# Predictions of a model fitted to DFT (not simulated directly)

When K4V14Se21 (potassium vanadium selenide) (C2/m, no. 12) is calculated with ML-DFT (r2SCAN), the ΔHf is -1.12 eV per atom.